Properties predicted by machine learning (not calculations):

tetragonal Cu<sub>5</sub>InSi (P4/mmm) was studied in ML-DFT (r2SCAN), where its intensity reflection coefficient at 450 nm equals 47.6 %.

A vacant aluminum site in monoclinic AlP<sub>2</sub>O<sub>6</sub>F (C2/c) was studied in ML-DD-RSH-CAM (remark: further charges may be stable), where its donor ionization energy (+/0) equals 7.60 eV.